Predictions of a model fitted to DFT

## F3 K1 Rb2 [Immm, orthorhombic]
ML-DFT (r2SCAN) results
r2SCAN band gap before spin-orbit correction: 6.5 eV

## Br5 F1 Hf1 Rb2 [I4mm, tetragonal]
ML-DFT (r2SCAN) results
r2SCAN band gap before spin-orbit correction: 3.5 eV

## Ba1 O8 Po2 U1 [Cmcm, orthorhombic]
ML-DFT (r2SCAN) results
r2SCAN band gap before spin-orbit correction: 2.0 eV

## Ca2Mg6CdP6 [C2/c]
ML-DFT (r2SCAN) results
r2SCAN band gap before spin-orbit correction: 1.7 eV